formula	symmetry	theory	remark	top optical phonon [cm⁻¹]
orthorhombic Y₃TiO₇	#20	ML-DFT (r2SCAN)	without LO-TO splitting	757
CsNa3La2O5	Cmcm	ML-hybrid DFT (HSE06)	without LO-TO splitting	534
RbNi5	P6/mmm	ML-DFT (r2SCAN)	without LO-TO splitting	304
monoclinic In₂Ga₄Te₇	#14	ML-r2SCAN+rVV10	without LO-TO splitting	248
monoclinic CsBiP₂S₆	#4	ML-r2SCAN+rVV10	without LO-TO splitting	646
monoclinic BeFe₂NiB₄C₂	#8	ML-DFT (r2SCAN)	without LO-TO splitting	1202
orthorhombic Ra₂DyUO₆	#22	ML-r2SCAN+rVV10	without LO-TO splitting	718
monoclinic TiNb₄C₄	#8	ML-DFT (r2SCAN)	without LO-TO splitting	692
AsSb3Sn6	R3m	ML-r2SCAN+rVV10	without LO-TO splitting	174
monoclinic SrTi₄O₈	#12	ML-r2SCAN+U	without LO-TO splitting	666
Y3Cu5	Fdd2	ML-DFT (r2SCAN)	without LO-TO splitting	212
tetragonal Zr(As₂S₆)₂	#88	ML-DFT (r2SCAN)	without LO-TO splitting	463
cubic Fr₇Ca₇AlH₂₄	#221	ML-DFT (r2SCAN)	without LO-TO splitting	1319
orthorhombic CdCo₂GeN₄	#31	ML-DFT (r2SCAN)	without LO-TO splitting	761
Ti3Li3Sb4	I-43d	ML-DFT (r2SCAN)	without LO-TO splitting	364
AlSb	-	ML-DFT (r2SCAN)	without LO-TO splitting	314